{"formula": "In0.875Ga0.125As/AlAs0.3125Sb0.6875 on Al0.375Ga0.625As(001)", "xc": "ML-HSE06 + spin-orbit coupling", "remark": "this method failed a lab check", "CBO (second layer relative to the first layer) [eV]": 0.61}